Surrogate-model predictions

Q: What does ML-predicted r2SCAN+rVV10 give for a film of cubic calcium(100) on cubic magnesium oxide (100) (remark: this method failed a lab check: work of separation)?
A: The work of separation is 0.25 J/m^2.